Machine-learning estimates, not calculations

Crystal; Space group; System; Method; Remark; Result
zinc-blende ZnS; -; one Nb atom in place of a host Zn atom adjacent to the H_i defect; ML-estimated HSE06; -; reaction energy gain for Nb_Zn(+1) + H_i(+1) → Nb_Zn–H_i(+2) -0.29 eV
HfZrO4; Pc; Si-on-O substitution adjacent to one Sc atom in place of a host Zr atom, an ordered alloy; estimated HSE06; shallow levels aren't counted; ε(+3/+1) referenced to the valence band edge 3.03 eV
wurtzite GaN; -; nearest-neighbor pair of an extra, interstitial F atom and Sr replacing a Ga atom; ML-estimated HSE06; -; energy lowering upon pairing, Sr_Ga(-1) + F_i(0) → Sr_Ga–F_i(-1) 0.98 eV
bixbyite In2O3; Ia-3; first-neighbour pair formed by substitutional Si on the In site and an interstitial Li atom; ML-estimated HSE06; -; energy lowering upon pairing, Si_In(+1) + Li_i(+1) → Si_In–Li_i(+2) 0.1 eV
Sc2O3; Ia-3; Nb hopping via vacancies, bixbyite, on Sc's site, paired with a vacancy of Sc, charge -2; ML-estimated r2SCAN; -; activation energy for migration 3.09 eV
zinc-blende GaAs; F-43m; S_As-Li_i pair; ML-predicted HSE06; shallow levels aren't counted; E_C − ε(+2/0) 0.21 eV
4H-SiC; -; nearest-neighbour configuration of a single C interstitial and Bi occupying one C site; ML-predicted HSE06; -; binding energy of the pair in charge state +3 -0.31 eV
zinc-blende CdTe; -; single C atom replacing Te next to a vacancy left by a missing Cd atom; ML-estimated HSE06; -; binding energy (positive if they attract) (C_Te(-2) + v_Cd(0) → C_Te–v_Cd(-2)) 0.13 eV
C; Fd-3m; Te_i(0), diamond-cubic; ML-predicted HSE06; -; energy barrier for diffusion (excluding formation) 5.99 eV
bixbyite Y2O3; -; one K atom in an interstitial position paired with substitutional P on the Y site at nearest-neighbour distance; surrogate HSE06; shallow levels aren't counted; +1/-1 level, VBM-referenced 4.34 eV
alpha-quartz SiO2; P3221; F occupying one O site directly beside substitutional Se on the O site; estimated HSE06; shallow levels aren't counted; ε(+1/-1) above the valence band maximum 5.01 eV
CaF2; -; F-site N with an adjacent F vacancy carrying total charge +1, fluorite-type; ML-HSE06; -; migration barrier 1.4 eV
fluorite-type CoSi2; -; vacancy-mediated Ag_Si (V_Si partner); ML-r2SCAN; -; migration energy 1.9 eV
hexagonal La2O3; P-3m1; nearest-neighbor pair of a C_i interstitial and substitutional Sb on the La sublattice; ML-predicted HSE06; shallow levels aren't counted; transition level above valence band (+4/+2) 2.61 eV
B4 ZnO; -; nearest-neighbour configuration of a vacancy on the Zn sublattice and the O_Zn substitutional defect; ML-estimated HSE06; -; binding energy (positive if they attract) (O_Zn(+1) + v_Zn(-1) → O_Zn–v_Zn(0)) 2.3 eV
quartz-type GeO2; -; O-site C with an adjacent O vacancy with charge 0; ML-r2SCAN; -; migration barrier 3.04 eV